Estimated by a model fitted to DFT

At the ML-estimated DFT-HSE06 level, a Cr–B defect pair (CrSi–BSi) in 4H-SiC (P6_3mc, No. 186) shows an Eb (positive means attraction) for (B(Si)–Cr(Si))²⁻ from B(Si)⁻ + Cr(Si)⁻ of -0.32 eV.